amorphous silicon tantalum lanthanum oxide (Si0.4Ta0.4La0.2O2.1); ML-r2SCAN+rVV10 (remark: a learned potential made the glass); Young's modulus: 73 GPa
a-Te-Sb-As (24 at.% Sb and 14 at.% As, balance Te); ML-r2SCAN+rVV10 (remark: a learned potential made the glass); Young's modulus: 20.7 GPa
amorphous hafnium lanthanum aluminum oxide (Hf0.43La0.34Al0.23O1.715); ML-r2SCAN+rVV10 (remark: a learned potential made the glass); Young's modulus: 113 GPa
amorphous Te89Nb6W5 oxide; ML-r2SCAN+rVV10 (remark: a learned potential made the glass); Young's modulus: 47.9 GPa